Properties predicted by machine learning for known or invented materials.

Calculations on SnMoSe5 (P1) with ML-r2SCAN+rVV10, averaged at 300 K yield a mean hole effective mass m_h* of 1.6 m0. Calculations on BaSr2Mg6N6 (P-31m) with ML-r2SCAN+rVV10 yield a hole effective mass of 1.3 m0.